{"compound": "dicopper sulfide", "space_group": "P4₃2₁2", "system": "Co substituting for Cu (CoCu), optimal growth conditions for forming the defect", "method": "ML-r2SCAN with HSE06 band edges", "remark": "further charges may be stable", "midgap formation energy [eV]": 0.86}
{"compound": "NbO(AsO4)", "space_group": "P4/n", "system": "interstitial H, in the growth that favours it most", "method": "ML-r2SCAN with HSE06 band edges", "remark": "further charges may be stable", "midgap formation energy [eV]": -0.15}
{"compound": "Se₁₅H₁₀F₂O", "space_group": "P1̄", "method": "ML-r2SCAN+rVV10", "effective mass of electrons [mₑ]": 1.50}
{"compound": "amorphous Si38N34C28 at 2.307 g/cm³", "method": "ML-r2SCAN+rVV10", "remark": "a learned potential made the glass", "formation energy per atom [eV atom⁻¹]": -0.27}